An isolated Mg solute atom in body-centered cubic Mo was studied in ML-r2SCAN, where its heat of solution from its element equals 0.8 eV. amorphous Hf30Si26Y25Zr19 oxide was studied in ML-r2SCAN with HSE06's shift (remark: a learned potential made the glass; this method failed a lab check), where its estimated Tauc gap equals 5.6 eV. amorphous Al88Y12 oxide was studied in ML-r2SCAN with HSE06's shift (remark: a learned potential made the glass; this method failed a lab check), where its estimated Tauc gap equals 5.8 eV. hexagonal SrMg6Ge4 in P-6m2, #187 was studied in ML-r2SCAN+rVV10, where its shear modulus equals 35 GPa. Within ML-r2SCAN, Tl3Zn2PdF9 in P-3m1 is found to have an estimated band gap of 1.9 eV. CoSi2/GaAs (100) was studied in ML-r2SCAN, where its interface energy equals 1.6 J/m². The (100) surface of Fr in Pm-3m was studied in ML-r2SCAN+D4, where its work function equals 2.0 eV. Within ML-r2SCAN, a (100)-oriented surface of monoclinic CsSrGeO3(OH) in P21, #4 is found to have a surface energy of 0.4 J/m2. Within ML-HSE06, the C self-interstitial (C_i) in tetragonal Lu16Mg7HgC16 in P-4, #81 (remark: further charges may be stable) is found to have a transition level above valence band (0/-1) of 0.7 eV. Within ML-r2SCAN, tetragonal NiB12 in I4/mmm, #139 is found to have a formation energy of 0.1 eV/atom. amorphous lead-germanium-sulfur (24 at.% Pb, 45 at.% Ge and 31 at.% S) was studied in ML-r2SCAN+rVV10 (remark: a learned potential made the glass), where its density equals 5.5 g/cm³. rhombohedral Bi4Te3S3 in R3m, #160 was studied in ML-HSE06, where its estimated band gap equals 0.7 eV. Within ML-r2SCAN, a neutral vacancy on the Ca sublattice (V_Ca) in orthorhombic Ca4Zr3O10 in Pbca, #61 (Ca-rich) is found to have a formation energy of 9.4 eV. The (010) surface of Pt2Ag3 in C2/c was studied in ML-r2SCAN, where its surface energy equals 1.3 J/m2. Within ML-r2SCAN, Ag2Zn9Al in P4/mmm is found to have an estimated band gap of 0.0 eV. Within ML-r2SCAN with HSE06 band edges, Rh on AlN(000-1) (remark: this method failed a lab check) is found to have an electron barrier of 3.2 eV.